# Output of a DFT surrogate for real and hypothetical materials (not simulated directly)

When Bi1 Co1 Mg1 O4 (space group Cmcm) is calculated with ML-r²SCAN shifted to the HSE06 gap+SOC, the optical absorption edge at 10 μm⁻¹ (direct transitions only) is 2.92 eV.
We ran ML-r²SCAN+U shifted to the HSE06 gap on Cr2 Li2 O6 Pd1 (space group C2/m) and found that its optical absorption edge at 10 μm⁻¹ (direct transitions only) is 3.57 eV.